# Machine-learning estimates for materials that may not exist (not first-principles results)

With ML-DFT (r2SCAN), we obtain for triclinic C15H13AgN8O3 (P-1) an ε_s of 4.59. Calculations on rhombohedral PtSnRb2Fr2F12 (R3) with ML-DFT (r2SCAN) yield an ε_s of 5.69. Calculations on spinel Co2MgO4 with ML-r2SCAN+U yield an ε_s of 8.4. With ML-r2SCAN+U, with HSE06's ε∞, we obtain for triclinic Ca7Ni12WO32 (calcium nickel tungsten oxide) (P1) an ε_s of 10.9. With ML-r2SCAN and r2SCAN+rVV10, we obtain for orthorhombic BiAlSe3 (bismuth aluminum selenide) (Cmc2_1) an ε_s of 17.7. With ML-r2SCAN and r2SCAN+rVV10, we obtain for triclinic Ca9Ra3As2P6 (P1) an ε_s of 16.7. Calculations on trigonal ScCr2InO6 (scandium chromium indium oxide) (P-31m) with ML-hybrid DFT (HSE06) yield an ε_s of 13.8. With ML-DFT (r2SCAN), we obtain for In4Si2TeC4 (P6322) an ε_s of 20.3.